Neural-network predictions for possibly hypothetical materials (not simulated directly).

When the CrCuGe2P2Se11 (0 0 1) surface [P-1, #2] (from the bulk band edges) is calculated with ML-r2SCAN+rVV10, the E_vac − E_VBM is 5.62 eV.
When IrTaBi intermetallic [Cmcm, #63] is calculated with ML-r2SCAN+rVV10, the G is 28.2 GPa.